Machine-learning estimates, not calculations

Pd(001)/SiO$_{2}$(001) (α-cristobalite type) / ML-r2SCAN+rVV10 (remark: this method failed a lab check: a work of adhesion's change between two substrates) / work of separation: 1.7 J/m²